Output of a DFT surrogate:

Formula; Space group; Functional; Estimated energy gap [eV]
CaGe5N3; P6_3/mcm; ML-r²SCAN; 0.00